Calculated results with some random noise added

crystal  symmetry  case  method  remark  result
YF3  Pnma, no. 62  migration of the S interstitial, orthorhombic, 2+ charge state  approximate HSE06  -  migration energy (E_m) parallel to [0 1 0] 0.64 eV
SnO2  P42/mnm, no. 136  migration of the La interstitial, rutile, 3+ charge state  approximate r²SCAN  The lowest form's or the saddle's largest moves, in the smaller cell and then in HSE06, add up to over 0.8 Å, so HSE06's value is less sure  migration energy (E_m) for three-dimensional transport 2.63 eV